Learned estimates of DFT results for materials that may not exist (not first-principles results).

orthorhombic Ca2RuRhGa6 (Immm, No. 71)
functional: ML-DFT-r2SCAN
interband imaginary permittivity ε″ at 1.25 eV: 23.8

tetragonal Ba6AgAl (I4/mmm, No. 139)
functional: ML-DFT-r2SCAN
interband imaginary permittivity ε″ at 1.25 eV: 19.3

tetragonal AgZr2O2 (I4/mmm, No. 139)
functional: ML-DFT-r2SCAN
interband imaginary permittivity ε″ at 1.25 eV: 13.9

tetragonal Ca2MgPd3P4 (P-4m2, No. 115)
functional: ML-DFT-r2SCAN
interband imaginary permittivity ε″ at 1.25 eV: 16.6

tetragonal YPd2Au2 (P4/nmm, No. 129)
functional: ML-DFT-r2SCAN
interband imaginary permittivity ε″ at 1.25 eV: 23.8

tetragonal Ti10NiPd5 (I422, No. 97)
functional: ML-DFT-r2SCAN
interband imaginary permittivity ε″ at 1.25 eV: 36.9

monoclinic Er2Ti3N4 (C2/m, No. 12)
functional: ML-DFT-r2SCAN
interband imaginary permittivity ε″ at 1.25 eV: 21.5

tetragonal Y5Cu2Pd (I4/mcm, No. 140)
functional: ML-DFT-r2SCAN
interband imaginary permittivity ε″ at 1.25 eV: 29.7

orthorhombic ZrGa2Al (Cmcm, No. 63)
functional: ML-DFT-r2SCAN
interband imaginary permittivity ε″ at 1.25 eV: 27.4

tetragonal SrSnS2F (P4/nmm, No. 129)
functional: ML-DFT-r2SCAN
interband imaginary permittivity ε″ at 1.25 eV: 0.68

Ni3IrZn4 (P4/mmm)
functional: ML-DFT-r2SCAN
interband imaginary permittivity ε″ at 1.25 eV: 28.3

CaAuSb (P-6m2)
functional: ML-DFT-r2SCAN
interband imaginary permittivity ε″ at 1.25 eV: 5.28

ScHfPtTc (F-43m)
functional: ML-DFT-r2SCAN
interband imaginary permittivity ε″ at 1.25 eV: 33.5

RuNb2O6 (I4/mmm)
functional: ML-DFT-r2SCAN
interband imaginary permittivity ε″ at 1.25 eV: 4.39

tetragonal LaMg2Cr2 (I4/mmm, No. 139)
functional: ML-DFT-r2SCAN
interband imaginary permittivity ε″ at 1.25 eV: 30.6

cubic LaMgAgAu (F-43m, No. 216)
functional: ML-DFT-r2SCAN
interband imaginary permittivity ε″ at 1.25 eV: 20.4

triclinic LaAgZnAl (P-1, No. 2)
functional: ML-DFT-r2SCAN
interband imaginary permittivity ε″ at 1.25 eV: 31.1

tetragonal NbSi4NiAg2Au10 (P4/mmm, No. 123)
functional: ML-DFT-r2SCAN
interband imaginary permittivity ε″ at 1.25 eV: 33.9

trigonal BaLaGa2Ge2 (P-3m1, No. 164)
functional: ML-DFT-r2SCAN
interband imaginary permittivity ε″ at 1.25 eV: 15.3

orthorhombic Mg2Rh5Al (Pbam, No. 55)
functional: ML-DFT-r2SCAN
interband imaginary permittivity ε″ at 1.25 eV: 42.2

rhombohedral Ca2Ir3Ge (R-3m, No. 166)
functional: ML-DFT-r2SCAN
interband imaginary permittivity ε″ at 1.25 eV: 42.8

tetragonal Nb3VW4 (P4/mmm, No. 123)
functional: ML-DFT-r2SCAN
interband imaginary permittivity ε″ at 1.25 eV: 25.5

monoclinic Sc4AsPSe2 (P2/m, No. 10)
functional: ML-DFT-r2SCAN
interband imaginary permittivity ε″ at 1.25 eV: 3.56

monoclinic GaNi2Ir2 (C2/m, No. 12)
functional: ML-DFT-r2SCAN
interband imaginary permittivity ε″ at 1.25 eV: 50.4